trigonal Cs7K24RbIn16Bi16 (#147) by ML-r²SCAN+rVV10 shifted to the HSE06 gap => ideal solar cell efficiency η (thickness L = 0.5 μm, direct absorption) 20.3 %
tetragonal MnGa2Sn2HgTe8 (#81) by ML-r²SCAN shifted to the HSE06 gap => ideal solar cell efficiency η (thickness L = 0.5 μm, direct absorption) 24.8 %
orthorhombic KUNbO6 (#62) by ML-r²SCAN shifted to the HSE06 gap => ideal solar cell efficiency η (thickness L = 0.5 μm, direct absorption) 0.0 %
triclinic Al3V8Mo4O24 (#1) by ML-r²SCAN shifted to the HSE06 gap => ideal solar cell efficiency η (thickness L = 0.5 μm, direct absorption) 25.5 %
CsCrSi2P2Se9O (C2) by ML-r²SCAN+rVV10 shifted to the HSE06 gap => ideal solar cell efficiency η (thickness L = 0.5 μm, direct absorption) 9.7 %
monoclinic HgY2F8 (#12) by ML-r²SCAN shifted to the HSE06 gap with spin–orbit coupling => ideal solar cell efficiency η (thickness L = 0.5 μm, direct absorption) 0.0 %
tetragonal K3O(CO2) (#108) by ML-r²SCAN shifted to the HSE06 gap => ideal solar cell efficiency η (thickness L = 0.5 μm, direct absorption) 1.2 %
tetragonal CsBr2F (#123) by ML-r²SCAN shifted to the HSE06 gap with spin–orbit coupling => ideal solar cell efficiency η (thickness L = 0.5 μm, direct absorption) 2.3 %
trigonal Sc2H2FCl3 (#156) by ML-r²SCAN+rVV10 shifted to the HSE06 gap => ideal solar cell efficiency η (thickness L = 0.5 μm, direct absorption) 0.1 %
Cr8Se3S9 (Cm) by ML-r²SCAN shifted to the HSE06 gap => ideal solar cell efficiency η (thickness L = 0.5 μm, direct absorption) 26.4 %
rhombohedral RaSc2TiO6 (#146) by ML-r²SCAN shifted to the HSE06 gap => ideal solar cell efficiency η (thickness L = 0.5 μm, direct absorption) 0.0 %
monoclinic Cs2CrNbBr6 (#12) by ML-r²SCAN+U+rVV10 shifted to the HSE06 gap => ideal solar cell efficiency η (thickness L = 0.5 μm, direct absorption) 13.7 %
orthorhombic S2Br (#62) by ML-r²SCAN+rVV10 shifted to the HSE06 gap => ideal solar cell efficiency η (thickness L = 0.5 μm, direct absorption) 8.2 %
monazite-type yttrium phosphate by ML-r²SCAN shifted to the HSE06 gap => ideal solar cell efficiency η (thickness L = 0.5 μm, direct absorption) 0.1 %
Hf2Se3S (Pmn21) by ML-r²SCAN+rVV10 shifted to the HSE06 gap => ideal solar cell efficiency η (thickness L = 0.5 μm, direct absorption) 16.4 %
triclinic (C6H4O2)(C6Ga2F4) (#2) by ML-r²SCAN+rVV10 shifted to the HSE06 gap => ideal solar cell efficiency η (thickness L = 0.5 μm, direct absorption) 2.8 %